Task: estimate the ML-r2SCAN result for CdCu$_{2}$LaS$_{4}$ (P-6m2).
Answer: predicted bandgap energy 0.00 eV